Predictions of a model fitted to DFT for known or invented materials (not first-principles results)

ML-r2SCAN meta-GGA run on Ta2Ga2Pd in #15 finished: absorption of a small sphere in water (400 to 700 nm) = 12.9 μm²/μm³